Estimated by a model fitted to DFT

We ran surrogate HSE06 on migration of the sulfur interstitial in Al$_2$O$_3$ (No. 12) (θ-phase, q = +2) and found that its migration barrier is 0.77 eV.
When migration of the ruthenium interstitial in LiTaO$_3$ (No. 161) (rhombohedral, q = 0) is calculated with ML-predicted r2SCAN, the migration barrier is 1.24 eV.
When Mo migration by the interstitial mechanism in GaN (P63mc) (wurtzite, charge 0) is calculated with ML-estimated HSE06, the migration barrier is 2.08 eV.
We ran ML-estimated r2SCAN on migration of the platinum interstitial in MgO (q = +1) and found that its migration barrier is 0.69 eV.
We ran ML-r2SCAN on Pt migration by the interstitial mechanism in ZnTe (F-43m) (zinc-blende, charge 0) and found that its migration barrier is 0.63 eV.
When migration of the tellurium interstitial in Ge (q = +2) is calculated with ML-estimated HSE06, the migration barrier is 1.49 eV.
When Cd migration by the interstitial mechanism in HfO2 (Pca21) (polar orthorhombic, charge 0) is calculated with estimated HSE06, the migration barrier is 1.46 eV.
When migration of the cobalt interstitial in Cu$_2$O (No. 224) (cuprite, q = +2) is calculated with surrogate r2SCAN, the migration barrier is 0.57 eV.
We ran ML-estimated r2SCAN on migration of the boron interstitial in ZrO$_2$ (No. 14) (monoclinic, q = -1) and found that its migration barrier is 1.82 eV.
We ran ML-estimated r2SCAN on vacancy-assisted diffusion of substitutional rhenium on rhodium sites in Rh and found that its migration barrier is 2.03 eV.
When migration of the palladium interstitial in Si (q = +2) is calculated with ML-estimated HSE06, the migration barrier is 0.67 eV.
When vacancy-assisted diffusion of substitutional oxygen on tantalum sites in TaN (No. 187) (WC-type) is calculated with ML-estimated r2SCAN, the migration barrier is 4.22 eV.
We ran estimated HSE06 on vacancy-assisted diffusion of substitutional niobium on boron sites in BAs (No. 216) (zinc-blende, q = +1) and found that its migration barrier is 4.08 eV.
When migration of the arsenic interstitial in La$_2$O$_3$ (No. 164) (hexagonal, q = +5) is calculated with estimated HSE06, the migration barrier is 1.87 eV.
When migration of the manganese interstitial in TiO$_2$ (No. 136) (rutile, q = +3) is calculated with ML-HSE06, the migration barrier is 0.9 eV.
We ran ML-estimated HSE06 on As migration by the interstitial mechanism in C (Fd-3m) (diamond-cubic, charge +1) and found that its migration barrier is 4.01 eV.
When migration of the tungsten interstitial in GaP (q = +1) is calculated with ML-r2SCAN, the migration barrier is 1.13 eV.
We ran ML-estimated r2SCAN on migration of the tungsten interstitial in ZnS (No. 216) (zinc-blende, q = 0) and found that its migration barrier is 1.19 eV.
We ran ML-estimated HSE06 on Sr migration by the vacancy mechanism in YOF (R-3m) (rhombohedral, on Y's site, paired with a vacancy of Y, charge -4) and found that its migration barrier is 2.9 eV.
We ran ML-predicted HSE06 on vacancy-assisted diffusion of substitutional potassium on carbon sites in SiC (No. 186) (4H, q = +1) and found that its migration barrier is 4.93 eV.
When migration of the arsenic interstitial in WSe$_2$ (No. 194) (bulk 2H, q = +1) is calculated with ML-estimated r2SCAN, the migration barrier is 0.95 eV.
We ran surrogate r2SCAN on migration of the tellurium interstitial in GeO$_2$ (No. 136) (rutile, q = +2) and found that its migration barrier is 1.15 eV.
We ran estimated r2SCAN on vacancy-assisted diffusion of substitutional germanium on boron sites in BN (No. 216) (zinc-blende, q = -2) and found that its migration barrier is 3.58 eV.
We ran ML-predicted r2SCAN on vacancy-assisted diffusion of substitutional fluorine on tellurium sites in CdTe (q = -1) and found that its migration barrier is 1.92 eV.